Machine-learning estimates, not calculations

We ran ML-estimated HSE06 on an extra Li atom between lattice sites and a single S atom replacing O side by side in monoclinic ZrO2 and found that its fixed-charge binding energy (q = 0) is 0.27 eV.
When a Ti_In substitution paired with a Cu interstitial in bixbyite In2O3 is calculated with ML-HSE06, the Fermi-level-dependent binding energy at the conduction band's bottom is -0.08 eV.
When the Ni interstitial and Ti substituting for Si on neighbouring sites in 4H-SiC (P63mc) is calculated with ML-estimated HSE06 (remark: shallow levels aren't counted), the 0/-1 thermodynamic level below the CBM is 0.38 eV.
When interstitial N next to interstitial vanadium (V, which isn't a vacancy) in monoclinic HfO2 (P21/c) is calculated with ML-predicted HSE06, the binding energy (positive if they attract) (N_i(-3) + vanadium_i(+1) → N_i–vanadium_i(-2)) is 1.56 eV.